The numbers that follow are not calculations or measurements: all are machine-learned estimates of what the specified method would give. Some random noise has been added.

Estimated HSE06 puts the binding energy Eb for neutral defects (positive = bound) for the Ta(Si)-F(Si) complex in zincblende Si0.5Ge0.5 (long-range-ordered alloy) at 1.7 eV.
Estimated HSE06 puts the binding energy (neutral pair from neutral constituents, energy released on pairing) for a defect pair of Sb at a substitutional site and Mo at a substitutional site in Si at about 1.22 eV.
This section concerns Au on Si's site next to interstitial Sc in zinc-blende SiGe (F-43m, an ordered alloy), whose pair binding energy (neutral defects, > 0 is attractive) in estimated HSE06 is 1.84 eV.
Estimated HSE06 stepwise interstitial binding energy for a cluster of two Al substituted next to a vacancy in diamond cubic Si with Sc at an interstitial site attached (remark: all defects neutral): about 1.97 eV.
Here the complex binding energy (neutral pair from neutral constituents, energy released on pairing) for the Co_i–Zn_Ge pair in α-Ge is given by estimated HSE06 as about 1.0 eV.
Modelling Sc at an interstitial site trapped by a single Bi2V defect in diamond cubic Si (Fd-3m) with estimated HSE06, one finds that the interstitial detachment energy (cost of moving the added interstitial far from the cluster, all species neutral) is about 2.5 eV.
Estimated HSE06 | the (Cl_i–Cl_Ge) defect complex in germanium | binding energy (positive if they attract) (between neutral defects) | about 2.0 eV
The estimated HSE06 binding energy (neutral defects, > 0 is attractive) for the complex formed by substitutional fluorine and an interstitial niobium atom in Si-I is about 2.6 eV.
When Co on Ge's site next to interstitial vanadium in zinc-blende SiGe (F-43m, an ordered alloy) is treated with estimated HSE06, the E_b for neutral pair from neutral constituents (positive = bound) is 2.3 eV.
This section concerns a Hf_Si-As_Si pair in diamond cubic Si (Fd-3m, cubic), whose association energy (neutral pair from neutral constituents, isolated defects minus complex) in estimated HSE06 is 0.93 eV.
For a system consisting of the defect in germanium made by adding interstitial vanadium to a complex of one vacancy and four Bi on adjoining lattice sites (remark: all defects neutral), the estimated HSE06 stepwise interstitial binding energy is 1.1 eV.
System: Ca substituting for Ge adjacent to Mg substituting for Ge in zinc-blende Si0.5Ge0.5 (alloy in an ordered configuration); functional: estimated HSE06; association energy (energy released on pairing) for neutral pair from neutral constituents: about 1.11 eV.
The estimated HSE06 prediction for the interstitial-to-cluster binding energy of a single C3V defect in diamond-cubic Ge after capturing a single Co interstitial (remark: all defects neutral) is 2.8 eV.
Estimated HSE06 binding energy (isolated defects minus complex) for neutral defects for a nearest-neighbor As_Ge–Hf_Ge pair in α-germanium: 1.4 eV.
